Estimates only: a machine-learned model predicted what each named method would give, and no value below is a calculation or measurement. Some random noise has been added.

The predicted film-substrate work of separation (including relaxation, with the impurity remaining on the surface where it is more stable) for a film of Pt(111) on B-terminated aluminium diboride-type TiB2(0001) with H at 0.56 monolayer coverage at the interface (remark: this method has passed no lab check, and failed one on pairs that react), using ML-predicted r2SCAN+rVV10, is 1.70 J m⁻².
The ML-predicted r2SCAN meta-GGA value of the segregation energy (best interface site versus semiconductor bulk, negative values favour pile-up) for one H atom in an interstitial position sitting between the IrSi film and the SiGe(100) surface (remark: an idealized interface) is -0.6 eV.
For a system consisting of the Mo–vacancy complex (Mo(i)–V(W)) in 2H-WSe2, the ML-predicted HSE06 hybrid DFT binding energy (isolated defects minus complex) for neutral defects is about 5.8 eV.
Using ML-predicted HSE06 hybrid DFT, we find that the interstitial binding energy (relative to the existing neutral cluster and a distant neutral interstitial, positive if bound) for the defect in α-germanium made by adding the S interstitial to a monovacancy with two In substituted in its first shell is 4.2 eV.
For the relaxed work of separation for the interface between Mg(0001) and bixbyite-type Sc2O3(110) containing Ti impurities at 1.3e15 cm⁻² (remark: not checked against measurements), the ML-predicted r2SCAN meta-GGA value is about 2.2 J m⁻².
If you need the neutral-state binding energy for Sc at a site normally held by Te with one Ru atom adsorbed on the sheet as its nearest neighbour in MoTe2 monolayer, ML-predicted HSE06 hybrid DFT gives 1.6 eV.
Note on NiAl(110) on FeSi-type CoSi(001) with Cl at 1/2 monolayer coverage between them (remark: this method has passed no lab check, and failed one on pairs that react): work of separation (relaxed, with the impurity staying on whichever surface gives the lower energy) with ML-predicted r2SCAN+rVV10 is about 0.4 J m⁻².
For reference, the ML-predicted r2SCAN meta-GGA interface segregation energy for substitutional Bi at the interface between Nb5Si3 (relaxed from COD 1528784) and Ge(100) (remark: an idealized interface) is about -1.47 eV.
